These calculated values have been blurred a little, so none is exact.

As for the (F_O + Va_O) complex in rhombohedral perovskite lanthanum aluminate, the lowest energy found relative to the nearest pair (charge +3, 3.57 Å apart) with approximate r²SCAN comes out at 0.06 eV.
Approximate r²SCAN puts the segregation energy (from the interior of In0.5Ga0.5P) for S incorporated on As or P sites at the In0.5Ga0.5P/GaAs(001) heterojunction interface (0.78 x 10^14 cm^-2) at 0.05 eV.
Turning to Sn substituting for Ge or Si at the Si0.5Ge0.5/Si(110) heterointerface (1.19 x 10^14 cm^-2) (remark: the alloy is an ordered stand-in), the approximate HSE06 segregation energy (from the interior of Si) amounts to 0.06 eV.
Approximate r²SCAN predicts the segregation energy (from the interior of Ge) for Ge on (001) Si with N substitution for either Ge or Si at the interface (1.69 x 10^14 cm^-2) (remark: another sort of site lies lower) to be about -0.47 eV.
The approximate HSE06 functional places the binding energy (positive if they attract) (between neutral defects) for the (Cl_O + Na_Cu) complex in cuprite (cuprous oxide) at about -0.12 eV.
For reference, the approximate r²SCAN+rVV10 with HSE06 band edges valence offset (film less substrate) for P-4m2 AlInAs2(112) [zincblende (110)] on F-43m LiZnN(110) is about 0.63 eV.
The entry for Si0.3125Ge0.6875/Si0.125Ge0.875 on Si0.15625Ge0.84375(001) records the approximate HSE06 with spin–orbit coupling hole barrier from the first layer into the second as -0.13 eV.
We consider a F_O center in hexagonal lanthanum oxide (remark: a level of F_O(0) may be missing), for which the approximate HSE06 metastable transition level above valence band (+1/0) is about 4.46 eV.
What does approximate HSE06 give for the binding energy (positive if they attract) (between neutral defects) of the (Al_Zr + C_O) complex in baddeleyite (zirconia)? 3.65 eV.
For the (C_O + Va_O) complex in corundum (alumina), the binding energy (positive if they attract) (between neutral defects) expected from approximate HSE06 is about 1.65 eV.
Here the transition level above valence band (0/-1) for a vacancy of Al next to interstitial H in alpha-Al2O3 (R-3c) is given by approximate HSE06 as about 1.24 eV.
We consider the In0.5Al0.5P/In0.5Ga0.5P(001) heterojunction, for which the approximate HSE06 valence band offset (In0.5Al0.5P less In0.5Ga0.5P) is -0.2 eV.
We consider R-3 MgPdF6(01-12) on P21/c TaON(100), for which the approximate r²SCAN+rVV10 work of separation is about 1.05 J/m².
The entry for Tl-doped Mo at 400 K records the approximate r²SCAN segregation energy at the deepest site as -1.54 eV.
